Machine-learning estimates, not calculations

ZrRu(111) (Pm$\bar{3}$m) grown on TiO$_2$(112) (I4$_1$/amd) by ML-estimated r2SCAN+rVV10 (remark: this method failed a lab check: work of separation) → ideal work of separation (W$_{sep}$) 2.35 J/m2
Nb$_4$AlC$_3$(0001) (P6$_3$/mmc) grown on LaB$_6$(111) (Pm$\bar{3}$m) by ML-estimated r2SCAN+rVV10 → ideal work of separation (W$_{sep}$) 2.99 J/m2